Machine-learning estimates, not calculations

According to ML-estimated r2SCAN+rVV10, CoGe(001) [C2/m] deposited on LaSF(101) [P4/nmm] (remark: this method failed a lab check: work of separation) has a work of separation of 1.6 J/m².
According to ML-estimated r2SCAN+rVV10, BaMg2As2(0001) [P-3m1] deposited on LaCuOS(101) [P4/nmm] has a work of separation of 1.3 J/m².
At the ML-estimated r2SCAN+rVV10 level, Ti2O(01-11) [P-3m1] deposited on PtSi(100) [Pnma] shows a work of separation of 3.4 J/m².
According to ML-estimated r2SCAN+rVV10, Hf5Si3(0001) [P63/mcm] deposited on Tc(0001) [P63/mmc] has a work of separation of 4.6 J/m².
At the ML-estimated r2SCAN+rVV10 level, Im-3m W(110) on F-43m LiZnN(100) (remark: this method failed a lab check: work of separation) shows a work of separation of 1.6 J/m².
At the ML-estimated r2SCAN+rVV10 level, TiB2(10-12) [P6/mmm] deposited on LuNbO4(110) [C2/c] (remark: this method failed a lab check: work of separation) shows a work of separation of 2.5 J/m².
According to ML-estimated r2SCAN+rVV10, RhTe(10-10) [P63/mmc] deposited on AlNbO4(001) [C2/m] (remark: this method failed a lab check: work of separation) has a work of separation of 0.3 J/m².
According to ML-estimated r2SCAN+rVV10, CuAl2(101) [I4/mcm] deposited on ScAs(100) [Fm-3m] has a work of separation of 1.3 J/m².
At the ML-estimated r2SCAN+rVV10 level, P63/mmc Ti3Al(0001) on F-43m AlAs(110) (remark: this method failed a lab check: work of separation) shows a work of separation of 2.3 J/m².
According to ML-estimated r2SCAN+rVV10, TaSb2(001) [C2/m] deposited on Ta2N(10-10) [P-31m] has a work of separation of 3.9 J/m².
At the ML-estimated r2SCAN+rVV10 level, LiPd(0001) [P-6m2] deposited on Nb2AlC(10-10) [P63/mmc] shows a work of separation of 2.5 J/m².
According to ML-estimated r2SCAN+rVV10, Ti(0001) [P63/mmc] deposited on MnO2(101) [P42/mnm] (remark: this method failed a lab check: work of separation) has a work of separation of 7 J/m².
According to ML-estimated r2SCAN+rVV10, Cmcm ScSi(111) on P-3m1 TiSe2(0001) has a work of separation of 0.9 J/m².
According to ML-estimated r2SCAN+rVV10, TmMg(110) [Pm-3m] deposited on Sr3SiO(100) [Pnma] (remark: this method failed a lab check: work of separation) has a work of separation of 1.1 J/m².
According to ML-estimated r2SCAN+rVV10, Hf2Te(100) [C2/m] deposited on Cu2HgGeS4(110) [I-42m] (remark: this method failed a lab check: work of separation) has a work of separation of 1.5 J/m².
At the ML-estimated r2SCAN+rVV10 level, Pm-3m TmIn3(110) on P6422 TaSi2(10-11) shows a work of separation of 2.4 J/m².